Machine-learning estimates, not calculations

According to surrogate HSE06, the Al-Cu pair (Al_C–Cu_i) in C in Fd-3m (remark: shallow levels aren't counted) has a transition level ε(0/-) measured from the VBM of 4.77 eV.

According to ML-estimated HSE06, the K-Na pair (K_i–Na_i) in hafnium oxide HfO2 in Pca2_1 (remark: shallow levels aren't counted) has a transition level ε(0/2-) measured from the VBM of 5.73 eV.

At the estimated HSE06 level, As on Ga's site next to a vacancy of Ga in zinc-blende GaAs in F-43m (remark: shallow levels aren't counted) shows a transition level ε(0/-) measured from the VBM of 0.38 eV.

At the estimated HSE06 level, a substitutional B dopant neighboring a substitutional vanadium dopant in Si (remark: shallow levels aren't counted) shows a transition level ε(0/-) measured from the VBM of 0.97 eV.

According to ML-estimated HSE06, the C-I pair (C_O–I_O) in zinc oxide ZnO (remark: shallow levels aren't counted) has a transition level ε(+/0) measured from the VBM of 1.71 eV.

According to ML-predicted HSE06, the Al-Mg pair (Al_Si–Mg_C) in 4H-SiC (remark: shallow levels aren't counted) has a transition level ε(-/2-) measured from the VBM of 2.22 eV.

At the surrogate HSE06 level, the Ca-Ga pair (Ca_Cu–Ga_Cu) in cuprite (Cu2O) (remark: shallow levels aren't counted) shows a transition level ε(+/0) measured from the VBM of 2 eV.

At the ML-HSE06 level, F on O's site next to interstitial Na in α-quartz SiO2 in P3221 (remark: shallow levels aren't counted) shows a transition level ε(0/2-) measured from the VBM of 7.59 eV.

According to ML-HSE06, the Be-O pair (Be_Ga–O_i) in monoclinic Ga2O3 (remark: shallow levels aren't counted) has a transition level ε(+/0) measured from the VBM of 1.02 eV.

According to surrogate HSE06, the C-In pair (C_O–In_Zr) in m-ZrO2 (remark: shallow levels aren't counted) has a transition level ε(5+/3+) measured from the VBM of 2.55 eV.

According to surrogate HSE06, the P-Ti pair (P_Si–Ti_Si) in sinoite (Si2N2O) (remark: shallow levels aren't counted) has a transition level ε(-/2-) measured from the VBM of 5.33 eV.

According to ML-HSE06, the Ca-F pair (Ca_In–F_O) in bixbyite In2O3 in Ia-3 (remark: shallow levels aren't counted) has a transition level ε(+/0) measured from the VBM of 0.33 eV.

According to ML-estimated HSE06, the Sc-vacancy pair (Sc_Ca–Va_F) in calcium fluoride CaF2 in Fm-3m (remark: shallow levels aren't counted) has a transition level ε(2+/+) measured from the VBM of 6.75 eV.

According to ML-estimated HSE06, the Ga-Ni pair (Ga_N–Ni_i) in aluminum nitride AlN (remark: shallow levels aren't counted) has a transition level ε(6+/4+) measured from the VBM of 0.11 eV.

According to ML-estimated HSE06, the C-Cr pair (C_Al–Cr_i) in corundum (Al2O3) (remark: shallow levels aren't counted) has a transition level ε(2-/3-) measured from the VBM of 6.44 eV.

According to ML-HSE06, Hf on Be's site next to Ti on Be's site in wurtzite BeO in P63mc (remark: shallow levels aren't counted) has a transition level ε(2+/+) measured from the VBM of 6.06 eV.